Surrogate-model predictions

At the surrogate HSE06 level, Be on Ge's site next to interstitial F in germanium shows an association energy for Be_Ge(-2) + F_i(+1) → Be_Ge–F_i(-1) of 1.25 eV.
At the ML-HSE06 level, the Na_Hf-K_i complex in monoclinic HfO2 shows a binding energy (positive if they attract) (Fermi level at the conduction band's bottom) of 1.19 eV.
At the ML-HSE06 level, Cu on Si's site next to interstitial Na in α-quartz SiO2 shows a binding energy of the pair in charge state -1 of 2.92 eV.
According to ML-estimated HSE06, a Ni_Hf substitution paired with Ta at a Hf site in hafnon, HfSiO4 has a pair binding energy (Ni_Hf(-3) + Ta_Hf(-1) → Ni_Hf–Ta_Hf(-4)) of -0.37 eV.
At the ML-HSE06 level, Zr at a site normally held by In with a single Zn atom replacing In as its nearest neighbour in zinc-blende InP shows a binding energy for Zn_In(-1) + Zr_In(+1) → Zn_In–Zr_In(0) of 0.29 eV.
According to ML-predicted HSE06, the first-neighbour pair formed by the Mg_Sc substitutional defect and one As atom in place of a host Sc atom in bixbyite Sc2O3 has a binding energy (positive if they attract) (As_Sc(+2) + Mg_Sc(-1) → As_Sc–Mg_Sc(+1)) of 0.73 eV.
According to ML-HSE06, S on Si's site next to Ti on Si's site in silicon has an equilibrium binding energy at the valence band's top of 0.68 eV.
According to surrogate HSE06, Fe on Al's site next to interstitial Li in wurtzite AlN (P63mc) has a binding energy (positive if they attract) (Fe_Al(-1) + Li_i(+1) + e⁻ → Fe_Al–Li_i(-1)) of 1.16 eV.